crystal; space group; method; shear-wave speed cs [km/s]
BaCuO20Ru4Sr6; P-1; ML-r2SCAN; 2.9
Zr14Co3Cu7Ni28Ge14; P-6m2; ML-r2SCAN; 3.0
ZnInGaS4; I-4; ML-r²SCAN+rVV10; 2.5
GaPdTh; P-62m; ML-r2SCAN; 2.0
MnPS3; P-31m; ML-r²SCAN+rVV10; 2.5
Cu2GePZr4; Pm; ML-r2SCAN; 3.4
ScTi2NbSi8; Im-3; ML-r2SCAN; 5.2
As3La8NP3; R-3m; ML-r²SCAN+rVV10; 2.7